Surrogate-model predictions

We ran estimated HSE06 hybrid DFT on a complex of Fe at an interstitial site and N-site Se (Fe_i–Se_N) in β-Si3N4 and found that its binding energy (positive if they attract) (Se_N(+1) + Fe_i(0) → Se_N–Fe_i(+1)) is 0.26 eV. When a complex of an O interstitial and Hf-site In (O_i–In_Hf) in monoclinic HfO2 is calculated with ML-predicted HSE06 hybrid DFT (remark: shallow levels aren't counted), the transition level above valence band (+2/+1) is 0.34 eV. We ran ML-estimated r2SCAN meta-GGA on interstitial P (P_i) diffusion in wurtzite BeO (P63mc) (+3 charge state) and found that its migration barrier is 2.25 eV. We ran estimated HSE06 hybrid DFT on a complex of F at an interstitial site and C at an interstitial site (F_i–C_i) in α-quartz SiO2 (remark: shallow levels aren't counted) and found that its transition level above valence band (-1/-3) is 6.58 eV.